Surrogate-model predictions

Diffusion of the W_Zn-V_Zn complex in zincblende ZnSe [F-43m] (q=-3) was studied in estimated DFT (r2SCAN), where its migration barrier equals 1.7 eV. Within estimated hybrid DFT (HSE06), Zr migration by the interstitial mechanism in CdTe [F-43m] (zinc-blende, charge +4) is found to have a migration barrier of 1.57 eV. Siᵢ migration in tetragonal ZrO₂ [P4₂/nmc] (q=-2) was studied in surrogate DFT (r2SCAN), where its migration barrier equals 1.3 eV. Within ML-estimated hybrid DFT (HSE06), Sᵢ migration in wurtzite BeO [P6₃mc] (q=-2) is found to have a migration barrier of 1.24 eV. Within ML-predicted DFT (r2SCAN), Clᵢ migration in hexagonal La₂O₃ [P-3m1] (q=+1) is found to have a migration barrier of 1.2 eV. Diffusion of the Ge_Sn-V_Sn complex in rutile SnO₂ [P4₂/mnm] (q=-4) was studied in estimated DFT (r2SCAN), where its migration barrier equals 2.35 eV. Inᵢ migration in 3C-SiC [F-43m] (q=0) was studied in estimated DFT (r2SCAN), where its migration barrier equals 2.11 eV. Within ML-predicted DFT (r2SCAN), Li migration by the vacancy mechanism in Ni [Fm-3m] (fcc, on Ni's site, paired with a vacancy of Ni) is found to have a migration barrier of 1.12 eV. Within ML-hybrid DFT (HSE06), Taᵢ migration in bulk 2H-MoS₂ [P6₃/mmc] (q=+2) is found to have a migration barrier of 1.7 eV. Moᵢ migration in α-quartz GeO₂ [P3₁21] (q=+4) was studied in surrogate DFT (r2SCAN), where its migration barrier equals 1.33 eV. Coᵢ migration in corundum Al₂O₃ [R-3c] (q=+2) was studied in ML-predicted hybrid DFT (HSE06), where its migration barrier equals 3.07 eV. Within ML-DFT (r2SCAN), Nᵢ migration in rhombohedral YOF [R-3m] (q=+3) is found to have a migration barrier of 1.17 eV.